Estimated by a model fitted to DFT

crystal	case	functional	E_bind (energy released on pairing) for (Lu_Hf–vanadium_i)^0 formed from Lu_Hf^-1 + vanadium_i^+1 [eV]
monoclinic HfO2	vanadium interstitial paired with lutetium incorporated on the hafnium sublattice	estimated HSE	0.46